Output of a DFT surrogate (not calculations).

formula & functional & remark & result \\
\hline
amorphous ZrO$_{2}$ with a crystalline YTi overlayer, with 7 interfacial O atoms per nm² & ML-r2SCAN & a learned potential made the glass & work of adhesion W$_{ad}$ for rigid separation 3.99 J/m2 \\
Au(001) on top of RuB$_{2}$(110) & ML-r²SCAN+rVV10 & this method failed a lab check & separation work 2.81 J/m2 \\